formula; theory; remark; work of separation [J/m^2]
Hf(0001) coating on MoO₂(100) (tugarinovite structure); ML-r2SCAN+rVV10; this method failed a lab check; 3.84
Pt₃Sn(111) coating on B-terminated YB₂(0001) (aluminium diboride structure); ML-r2SCAN+rVV10; this method failed a lab check; 3.82
Pt(111) on MoN(10−10) (δ-MoN structure); ML-r2SCAN+rVV10; this method failed a lab check; 2.96
Na(110) coating on MgTiO₃(0001) (ilmenite structure); ML-r2SCAN+rVV10; this method failed a lab check; 1.05